{"formula": "Ti2Ga on c-BN(001)", "xc": "ML-r²SCAN with HSE06 band edges", "remark": "this method failed a lab check", "barrier height Φ_Bn [eV]": 2.94}
{"formula": "diamond(111) with an YB₂ overlayer", "xc": "ML-r²SCAN with HSE06 band edges", "remark": "this method failed a lab check", "barrier height Φ_Bn [eV]": 4.23}
{"formula": "InP(001) with a La₂Ni₃ overlayer", "xc": "ML-r²SCAN with HSE06 band edges", "remark": "this method failed a lab check", "barrier height Φ_Bn [eV]": 0.02}
{"formula": "VB on InP(001)", "xc": "ML-r²SCAN with HSE06 band edges", "remark": "this method failed a lab check", "barrier height Φ_Bn [eV]": 0.36}
{"formula": "ZnO(000-1) with an AuAl₂ overlayer", "xc": "ML-r²SCAN with HSE06 band edges", "remark": "this method failed a lab check", "barrier height Φ_Bn [eV]": 0.21}
{"formula": "SiGe(110) with an YGa₂ overlayer", "xc": "ML-r²SCAN with HSE06 band edges", "remark": "this method failed a lab check", "barrier height Φ_Bn [eV]": 0.59}
{"formula": "CdS(0001) with a VNi₂ overlayer", "xc": "ML-r²SCAN with HSE06 band edges", "remark": "this method failed a lab check", "barrier height Φ_Bn [eV]": -0.10}
{"formula": "ZnSe(001) with a LaSn₃ overlayer", "xc": "ML-r²SCAN with HSE06 band edges", "remark": "this method failed a lab check", "barrier height Φ_Bn [eV]": 0.57}
{"formula": "Cd₂SeTe(001) with a WRh₃ overlayer", "xc": "ML-r²SCAN with HSE06 band edges", "remark": "this method failed a lab check", "barrier height Φ_Bn [eV]": 0.23}
{"formula": "6H-SiC(0001) with a LaRu₂ overlayer", "xc": "ML-r²SCAN with HSE06 band edges", "remark": "this method failed a lab check", "barrier height Φ_Bn [eV]": 0.92}
{"formula": "CdSe(000-1) with a Hf₂Pd overlayer", "xc": "ML-r²SCAN with HSE06 band edges", "remark": "this method failed a lab check", "barrier height Φ_Bn [eV]": 0.01}
{"formula": "α-Ga₂O₃(0001) with a CuSe₂ overlayer", "xc": "ML-r²SCAN with HSE06 band edges", "remark": "this method failed a lab check", "barrier height Φ_Bn [eV]": 2.40}
{"formula": "AlN(0001) with a Co₂Si overlayer", "xc": "ML-r²SCAN with HSE06 band edges", "remark": "this method failed a lab check", "barrier height Φ_Bn [eV]": 2.54}
{"formula": "In₂AsP(001) with a Ni₅Ga₃ overlayer", "xc": "ML-r²SCAN with HSE06 band edges", "remark": "this method failed a lab check", "barrier height Φ_Bn [eV]": 0.03}
{"formula": "GaN(000-1) with an Ag overlayer", "xc": "ML-r²SCAN with HSE06 band edges", "remark": "this method failed a lab check", "barrier height Φ_Bn [eV]": 2.51}
{"formula": "Hf5Si3 on Si(001), with segregated Ge", "xc": "ML-r²SCAN with HSE06 band edges", "remark": "this method failed a lab check", "barrier height Φ_Bn [eV]": 0.30}